Formula; Method; Remark; Work of adhesion Wad for rigid separation [J/m^2]
SnNi gate electrode on a-Al2O3; ML-r²SCAN; a learned potential made the glass; 0.30
CaY gate electrode on a-ZrO2; ML-r²SCAN; a learned potential made the glass; 4.06
AlMg on amorphous HfO2; ML-r²SCAN; a learned potential made the glass; 1.97
GaTi gate electrode on a-ZrO2, with 7 interfacial O atoms per nm²; ML-r²SCAN; a learned potential made the glass; 3.57
FeHf gate electrode on a-HfSiO4; ML-r²SCAN; a learned potential made the glass; 2.46
Sb3Sc on amorphous Al2O3; ML-r²SCAN; a learned potential made the glass; 1.22
largely disordered Ta3Ca gate electrode on a-Al2O3; ML-r²SCAN; a learned potential made the glass; 3.99
Ta3Ru on amorphous SiO2; ML-r²SCAN; a learned potential made the glass; 2.25
Ti3Ca gate electrode on a-SiO2; ML-r²SCAN; a learned potential made the glass; 2.71
crystalline V3Ag gate electrode on a-ZrO2, with 7 interfacial O atoms per nm²; ML-r²SCAN; a learned potential made the glass; 2.77
Ir3Cu gate electrode on a-ZrO2; ML-r²SCAN; a learned potential made the glass; 1.86
Rh on amorphous ZrO2; ML-r²SCAN; a learned potential made the glass; 1.76
TaNi gate electrode on a-ZrO2; ML-r²SCAN; a learned potential made the glass; 3.24
crystalline RuN gate electrode on a-HfO2, with 7 interfacial O atoms per nm²; ML-r²SCAN; a learned potential made the glass; 2.87
crystalline CdV on amorphous HfSiO4; ML-r²SCAN; a learned potential made the glass; 1.12
CoNi gate electrode on a-HfO2; ML-r²SCAN; a learned potential made the glass; 1.99
MoSi3 on amorphous HfSiO4; ML-r²SCAN; a learned potential made the glass; 0.80
crystalline W3Pt gate electrode on a-ZrO2, with 2 interfacial O atoms per nm²; ML-r²SCAN; a learned potential made the glass; 3.39
Re3Hf gate electrode on a-HfO2, with 2 interfacial O atoms per nm²; ML-r²SCAN; a learned potential made the glass; 3.65
SnCa gate electrode on a-Al2O3; ML-r²SCAN; a learned potential made the glass; 1.81
largely disordered Ti3Tl on amorphous ZrO2; ML-r²SCAN; a learned potential made the glass; 3.71
crystalline Hf3ZrN4 gate electrode on a-ZrO2; ML-r²SCAN; a learned potential made the glass; 2.94
crystalline Zr3TaC4 gate electrode on a-ZrO2; ML-r²SCAN; a learned potential made the glass; 1.98
largely disordered LaZr gate electrode on a-Al2O3; ML-r²SCAN; a learned potential made the glass; 3.68